Q: What does ML-r2SCAN meta-GGA give for Al2 Ge2 Mg1 in P-3m1, trigonal?
A: The bulk modulus is 66 GPa.